Every entry in this file is a machine-learned estimate of what the listed functional would return, not a calculated or measured result. Some random noise has been added.

The E_b (neutral defects, energy cost of separating the pair) for the complex formed by an Y substitutional and interstitial Hf (Y_Si–Hf_i) in Si, according to surrogate HSE06, is about 2.45 eV.
Within the surrogate HSE06 approximation, the binding energy E_b (neutral defects, > 0 is attractive) for a pair made of Cr on the Ga site and Cl on the N site (CrGa–ClN) in alpha-gallium nitride takes the value about 0.5 eV.
If you need the E_bind for neutral defects (isolated defects minus complex) for the (Ba_Ce–Se_O) defect complex in ceria (CeO2), surrogate HSE06 gives 0.7 eV.
As for a single Au interstitial at the junction of amorphous Ti0.8B0.2O1.63N0.18 and SiGe(100) (remark: an idealized interface; a learned potential made the glass), the minimum segregation energy (interface minus semiconductor interior, at the most favourable site) with surrogate r2SCAN comes out at about -0.57 eV.
We report the surrogate r2SCAN segregation energy (dopant energy at the best interface site minus that inside the semiconductor) for substitutional Si on the Ge site in the interfacial region of Eu/Ge(100) (remark: an idealized interface) as about 0.0 eV.
We report the surrogate HSE06 pairing energy (energy cost of separating the pair) for neutral defects for the Re_Al–Taᵢ pair in zinc-blende AlAs (F-43m) as 1.9 eV.
Surrogate r2SCAN puts the film-substrate work of separation (including relaxation, with the impurity remaining on the surface where it is more stable) for Ni(111) on ZnTiO3(0001) with B impurities at 1.4e15 cm⁻² trapped beneath the film (remark: not checked against measurements) at 2.0 J/m^2.
The surrogate HSE06 E<sub>bind</sub> for neutral defects (positive = bound) for Pt<sub>Cu</sub>-B<sub>i</sub> in cubic Cu<sub>2</sub>O (Pn-3m, No. 224) is 1.8 eV.
The binding energy (positive if they attract) (between neutral defects) for the complex formed by a La substitutional and a Ti substitutional in diamond cubic silicon, according to surrogate HSE06, is 2.6 eV.
Property: sequential binding energy (energy with which the preformed neutral cluster holds one further neutral interstitial); system: an extra Al atom between lattice sites trapped by a dopant-vacancy complex of composition Te4V in diamond-cubic Ge; surrogate HSE06 value: about 1.6 eV.
In this work, the dopant segregation energy (best interface site relative to the semiconductor interior, negative if the interface is preferred) for a substitutional Sn atom in the interfacial region of Sb/Si(111) (remark: an idealized interface) at the surrogate r2SCAN level is -0.64 eV.
Surrogate HSE06 | Sr on Si's site next to interstitial Ti in diamond cubic Si (Fd-3m) | binding energy (positive if they attract) (between neutral defects) | 2.80 eV
The short answer is that the surrogate r2SCAN relaxed separation work for an overlayer of NiAl(110) on CoSi2(111) with 0.81 ML of O at the buried interface (remark: not checked against measurements) is 0.92 J/m^2.
Within the surrogate HSE06 approximation, the binding energy (neutral defects, > 0 is attractive) for the Ti interstitial next to a substitutional Ca impurity in cubic diamond (C) takes the value 7.3 eV.
According to surrogate HSE06, the interstitial trapping energy for a cluster of three S substituted next to a vacancy in diamond-cubic germanium after capturing a single Ni interstitial (remark: all defects neutral) equals about 1.8 eV.
Note on the Al3Sc(111)/α-cristobalite-type SiO2(001) stack with F at 0.95 monolayer coverage between the layers (remark: not checked against measurements): relaxed separation work (lower of the values for leaving the impurity on the film or on the substrate) with surrogate r2SCAN is 1.7 J/m^2.
The surrogate r2SCAN prediction for the relaxed separation work (lower of the values for leaving the impurity on the film or on the substrate) of the Ta(110)-on-baddeleyite-type HfO2(001) interface carrying 5.7 atoms of Cr per square nanometre (remark: not checked against measurements) is 1.3 J/m^2.
